Surrogate-model predictions

ML-estimated r2SCAN+rVV10 run on I-42d MgGeAs2(100) on I-42m Cu2CdSiTe4(103) finished: separation work = 0.7 J m-2
ML-estimated r2SCAN+rVV10 run on P6_3/mmc Ti2AlC(0001)/P6_3/mmc Er(10-10) finished: separation work = 3 J m-2
ML-estimated r2SCAN+rVV10 run on P4_2/mnm SnO2(110)/R-3 MgTiO3(01-12) finished: separation work = 1.1 J m-2
ML-estimated r2SCAN+rVV10 run on P6_3/mmc ScTe(10-10)/Pnnm InS(010) (remark: this method failed a lab check: work of separation) finished: separation work = 1 J m-2
ML-estimated r2SCAN+rVV10 run on Pnma TiB(001)/Fm-3m SnF3(100) (remark: this method failed a lab check: work of separation) finished: separation work = 3.5 J m-2
ML-estimated r2SCAN+rVV10 run on C2/m NbTe2(10-1)/Fm-3m TaC(100) finished: separation work = 0.7 J m-2
ML-estimated r2SCAN+rVV10 run on P4/mbm Mo3B2(100)/P-6m2 NbN(10-11) finished: separation work = 4.3 J m-2
ML-estimated r2SCAN+rVV10 run on Pm-3m PrHg(111)/Pm-3m SrTiO3(100) (remark: this method failed a lab check: work of separation) finished: separation work = 1.9 J m-2